# ML estimates

triclinic RbKEr4Ta2W4O24 (space group P-1) by ML-r2SCAN => volume per atom 14 Å³ per atom
trigonal AgGeSbTe3 (space group P3m1) by ML-r²SCAN+rVV10 shifted to the HSE06 gap => birefringence at a wavelength of 589 nm 1.0
BaYAgSe2S (space group C2) by ML-HSE06 => estimated E_g^dir (with SOC) 2.3 eV
tetragonal Ca9Nb4Cu8B12 (space group P4/mmm) by ML-r2SCAN => √⟨v_F²⟩ 3.1 ×10⁵ m/s
MgScVS4 (space group Imma) by ML-r²SCAN and PBEsol+U => total infrared absorption intensity 4036 km/mol
rhombohedral Mg3MnCl8 (space group R-3m) by ML-r²SCAN+U+rVV10 => gap to the next-higher conduction band in the same spin channel 0.1 eV
monoclinic RbNdMo2O8 (space group C2/c) by ML-r2SCAN => first moment of the normalized phonon density of states 359 cm-1
rhombohedral magnesium zirconate (space group R-3) by ML-r²SCAN+rVV10 => cohesive energy per atom 6.7 eV/atom